Learned estimates of DFT results for known or invented materials (not simulated directly)

amorphous Al₀.₄₆Si₀.₄₄Sr₀.₁O₁.₄₅N₀.₁₄
functional: ML-HSE06
remark: a learned potential made the glass
predicted band gap Eg including band-tail states: 4.75 eV

amorphous Si69La20Er11 oxide
functional: an ML model of a learned potential
volumetric mass density: 3.55 g/cm3

Er(0001) on top of RuTe₂(110), coincidence cell 3
functional: ML-r²SCAN+rVV10 with HSE06 band edges
remark: this method failed a lab check; 4f levels left out
n-type Schottky barrier: -0.30 eV

InP(110)/Nb₃Ga interface
functional: ML-r2SCAN
γ_int: 0.07 J m⁻²

SrZnAsF in P4/nmm, La on Sr's site
functional: ML-HSE06
remark: further charges may be stable
charge-state transition level (+/0) referenced to the VBM: 1.43 eV

(10-1)-oriented AuBaSb₃ surface in P2₁/m, no. 11
functional: ML-r²SCAN+rVV10
surface energy σ: 0.51 J m⁻²

Ni₇Te₁₂ in P2/m, no. 10
functional: ML-r²SCAN+rVV10
ΔHf: -0.20 eV atom⁻¹

amorphous S₅₉Ge₂₉Te₁₂
functional: ML-r²SCAN+D3
remark: a learned potential made the glass
form. energy: -0.20 eV atom⁻¹